Values estimated by a neural network for possibly hypothetical materials (not simulated directly)

We ran ML-r2SCAN on LaAl3Te (I4/mmm, No. 139) and found that its estimated Eg is 0.0 eV.
When MgZn2In4Al3SnSbN12 (P1) is calculated with ML-r2SCAN, the estimated Eg is 1.2 eV.
When Ca2MnNb2O8 (C2/c, No. 15) is calculated with ML-r²SCAN+U, the estimated Eg is 3.1 eV.
We ran ML-r2SCAN on Y5NbMo4 (P31m, No. 157) and found that its estimated Eg is 0.0 eV.